# Output of a DFT surrogate for real and hypothetical materials

We ran ML-r²SCAN on tetragonal NiCoGa (P4$_{2}$/mmc) and found that its Debye-averaged speed of sound is 3.20 km/s.
We ran ML-r2SCAN+rVV10 on tetragonal Sc$_{2}$Cr$_{2}$Te$_{5}$S (I4/m) and found that its Debye-averaged speed of sound is 2.32 km/s.